La$_{0.5}$Bi$_{0.5}$Al$_{0.5}$Lu$_{0.5}$O$_{3}$/LaGaO$_{3}$ heterojunction, strained to NdScO$_{3}$ (001) | an ML model of a dielectric-dependent hybrid + SOC (remark: this method failed a lab check) | electron barrier from the first layer into the second: 0.88 eV
monoclinic Ga2TeSeS (space group #9) | ML-r2SCAN and r2SCAN+rVV10 | electronic permittivity: 7.07
orthorhombic GaNRaSe (space group No. 29) | ML-DFT-HSE06 | electronic permittivity: 5.56
Na4Bi3InS8 (space group R-3m), neutral Na vacancy, Na-rich | ML-DFT-r2SCAN | formation energy: 3.23 eV
tetragonal B$_{2}$Mo$_{5}$N$_{6}$Zr$_{3}$ (space group No. 99) | ML-DFT-r2SCAN | mean linear thermal expansion at 300 K: 5.9 ppm/K
In(101) in contact with lithium niobate-structured LiNbO$_{3}$(11$\bar{2}$0) | ML-r2SCAN+rVV10 with HSE06 band edges | electron barrier: 0.58 eV
orthorhombic MnTe$_{3}$TlZr (space group No. 63) | ML-r2SCAN+rVV10 | formation energy: -0.70 eV per atom
CaHf2O5 (space group Pbam), O vacancy, in the growth that favours it most | ML-r2SCAN with HSE06 band edges (remark: further charges may be stable) | formation energy with Fermi level in mid gap: -1.39 eV
tetragonal AgF$_{6}$NaSi (space group No. 87) | ML-DFT-r2SCAN | static dielectric constant: 5.73
tetragonal Be$_{6}$Cd$_{4}$Ge$_{5}$P$_{20}$Sn$_{5}$ (space group No. 121) | ML-DFT-HSE06 | electronic permittivity: 9.7
a-(SiO$_{2}$)$_{0.57}$(TiO$_{2}$)$_{0.43}$ | ML-DFT-r2SCAN (remark: a learned potential made the glass) | static dielectric constant: 8.1
orthorhombic HMg$_{2}$PS$_{5}$ (space group No. 51) | ML-DFT-r2SCAN | shear modulus: 13.5 GPa